# Approximate values from a learned model (not simulated directly)

With ML-r2SCAN+rVV10, we obtain for AuSnIn₂Te₄ in R3̄ a mean phonon frequency of 86 cm-1.